These calculated values have been blurred a little, so none is exact

| Compound | Case | Theory | Remark | Stabilization energy of the pair in Lu_Hf(0) + Y_Hf(+1) → Lu_Hf–Y_Hf(+1) [eV] |
|---|---|---|---|---|
| monoclinic HfO2 | nearest-neighbor pair of Y in place of one Hf atom and substitutional Lu on the Hf sublattice | approximate HSE06 | the host may rearrange around Lu_Hf–Y_Hf(+1); the host may rearrange around Y_Hf(+1) | 1.12 |